K$_3$Al$_2$Bi$_3$ (Cmcm, #63)
functional: ML-r²SCAN+rVV10
m$_h$*: 0.48 m0

NbAl$_7$Sb$_8$Te$_{16}$ (R3, #146)
functional: ML-DFT (r2SCAN)
m$_h$*: 3.19 m0

YAgTeS (P2$_1$, #4)
functional: ML-r²SCAN+rVV10
m$_h$*: 0.50 m0

AgScF$_6$ (R$\bar{3}$, #148)
functional: ML-DFT (r2SCAN)
m$_h$*: 10.1 m0

AlGePSe (P3m1)
functional: ML-r²SCAN+rVV10
m$_h$*: 0.42 m0

MnRhF$_6$ (P2$_1$/c, #14)
functional: ML-r²SCAN+U
m$_h$*: 3.7 m0

TmBi$_2$O$_4$I (P4/mmm, #123)
functional: ML-DFT (r2SCAN)
m$_h$*: 0.72 m0

NiOsF6 (R-3)
functional: ML-r²SCAN+U
m$_h$*: 12.1 m0

Cs$_3$KTl$_2$Cl$_6$ (C2/m, #12)
functional: ML-r²SCAN+rVV10
m$_h$*: 6.2 m0

KP2SeO2F5 (P21/m)
functional: ML-r²SCAN+rVV10
m$_h$*: 5.2 m0

double perovskite Ca2MnWO6
functional: ML-r²SCAN+U
m$_h$*: 6.8 m0

NbHfSbO$_6$ (P$\bar{3}$1c, #163)
functional: ML-r²SCAN+U
m$_h$*: 0.56 m0

Cs$_2$SnAs$_2$O$_6$ (P2$_1$/c, #14)
functional: ML-r²SCAN+rVV10
m$_h$*: 4.6 m0

Sr$_2$Ti$_6$O$_{11}$N$_2$ (Ima2, #46)
functional: ML-DFT (r2SCAN)
m$_h$*: 5.9 m0

RbHfF$_5$ (Cmce, #64)
functional: ML-DFT (r2SCAN)
m$_h$*: 13.8 m0

CsBiMoSe$_5$ (Pmna, #53)
functional: ML-r²SCAN+rVV10, without spin-orbit coupling, averaged at 300 K, over all directions
⟨m$_h$*⟩: 1.57 m0

P$_4$N$_3$Cl$_{11}$ (R$\bar{3}$, #148)
functional: ML-r²SCAN+rVV10
m$_h$*: 8.9 m0

KTlPuCl$_6$ (P$\bar{3}$1c, #163)
functional: ML-r²SCAN+rVV10
m$_h$*: 3.4 m0

Ca$_4$BiAsO (I$\bar{4}$2m, #121)
functional: ML-DFT (r2SCAN)
m$_h$*: 0.41 m0

KSmMo$_2$O$_8$ (Pbcn, #60)
functional: ML-DFT (r2SCAN)
m$_h$*: 4.2 m0

rubidium silver cerium selenide (Rb2Ag2CeSe4) (C2/m)
functional: ML-r²SCAN+rVV10
m$_h$*: 1.26 m0

cesium hexabromobismuthate(III) (P4$_2$/m, #84)
functional: ML-r²SCAN+rVV10
m$_h$*: 4.4 m0

C$_{10}$H$_{15}$NO (P2$_1$, #4)
functional: ML-r²SCAN+rVV10
m$_h$*: 9.3 m0

SrZr2F10 (C2/c)
functional: ML-DFT (r2SCAN)
m$_h$*: 22.1 m0

NaInSe$_2$ (I4$_1$/amd, #141)
functional: ML-r²SCAN+rVV10
m$_h$*: 0.77 m0

BaH$_6$C$_{11}$Br$_2$O$_4$ (P2$_1$2$_1$2$_1$, #19)
functional: ML-r²SCAN+rVV10
m$_h$*: 6.5 m0

K$_2$NdAcSe$_4$ (Cm, #8)
functional: ML-r²SCAN+rVV10
m$_h$*: 1.11 m0

Al$_2$Te$_5$ (Cc, #9)
functional: ML-r²SCAN+rVV10
m$_h$*: 0.76 m0

Ag$_2$CaNpSe$_6$ (C2/m, #12)
functional: ML-r²SCAN+U
m$_h$*: 1.18 m0

BaGd$_2$Te$_4$ (Pnma, #62)
functional: ML-r²SCAN+rVV10
m$_h$*: 0.59 m0

C$_{18}$H$_{14}$F$_4$N$_2$O$_6$ (P$\bar{1}$, #2)
functional: ML-r²SCAN+rVV10
m$_h$*: 9.4 m0

Sr6Y2Al11P5O38 (P2/c)
functional: ML-DFT (r2SCAN)
m$_h$*: 12.8 m0